Estimated by a model fitted to DFT

- cubic titanium nitride (100)/rhombohedral Ge4As2Te7 (0001) stack: ML-predicted r2SCAN+rVV10 (remark: this method failed a lab check: work of separation) work of interfacial separation 0.7 J/m^2